Surrogate-model predictions for materials that may not exist:

ML-r²SCAN+rVV10 predicts that cubic calcium selenide (100) covered by monoclinic AlWO4 (20-1) (remark: this method failed a lab check) has a work of interfacial separation of 0.53 J/m2. ML-r²SCAN+rVV10 gives rock-salt neodymium nitride (100) covered by titanium disilicide (001) (Cmcm) (remark: this method failed a lab check) a work of interfacial separation of 1.66 J/m2. ML-r²SCAN+rVV10 gives cubic magnesium sulfide (100) covered by CaCu5-type ThIr5 (10-10) (remark: this method failed a lab check) a work of interfacial separation of 1.44 J/m2. ML-r²SCAN+rVV10 gives Pnma CaSc2O4(101) on Fm-3m Cu(111), fit 4 (remark: this method failed a lab check) a work of interfacial separation of 1.34 J/m2. ML-r²SCAN+rVV10 gives hexagonal YCuO2 (11-20) covered by fcc platinum (110) (remark: this method failed a lab check) a work of interfacial separation of 1.90 J/m2. ML-r²SCAN+rVV10 gives cubic germanium telluride (110) covered by cubic LaPb3 (100) (remark: this method failed a lab check) a work of interfacial separation of 1.13 J/m2. ML-r²SCAN+rVV10 predicts that rhombohedral NaScO2 (0001) covered by face-centered cubic silver (111) (remark: this method failed a lab check) has a work of interfacial separation of 0.46 J/m2. ML-r²SCAN+rVV10 gives orthorhombic strontium carbonate (100) covered by monoclinic tantalum pentoxide (100) (remark: this method failed a lab check) a work of interfacial separation of 0.96 J/m2. ML-r²SCAN+rVV10 predicts that orthorhombic Te2SO7 (010) covered by trigonal hafnium disulfide (0001) (remark: this method failed a lab check) has a work of interfacial separation of 0.16 J/m2. ML-r²SCAN+rVV10 predicts that SrZn2N2 (0001) (P-3m1) covered by monoclinic niobium diantimonide (20-1) (remark: this method failed a lab check) has a work of interfacial separation of 0.94 J/m2. ML-r²SCAN+rVV10 predicts that tetragonal CZTSe (100) covered by hexagonal zirconium diboride (11-20) (remark: this method failed a lab check) has a work of interfacial separation of 2.12 J/m2. ML-r²SCAN+rVV10 predicts that Immm CsS(011) on Pmn21 Cu2CdGeS4(010) (remark: this method failed a lab check) has a work of interfacial separation of 0.27 J/m2. ML-r²SCAN+rVV10 predicts that monoclinic HZO (001) [ferroelectric hafnia (100)] covered by orthorhombic YCuS2 (100) (remark: this method failed a lab check) has a work of interfacial separation of 1.09 J/m2. ML-r²SCAN+rVV10 predicts that hexagonal molybdenum ditelluride (0001) covered by tetragonal calcium hydride chloride (001) (remark: this method failed a lab check) has a work of interfacial separation of 0.24 J/m2. ML-r²SCAN+rVV10 gives I4/mcm Mo5Si3(110) on Fd-3m LaRu2(111) (remark: this method failed a lab check) a work of interfacial separation of 3.46 J/m2. ML-r²SCAN+rVV10 predicts that cubic magnesium germanide (110) covered by α-W (110) (remark: this method failed a lab check) has a work of interfacial separation of 2.80 J/m2.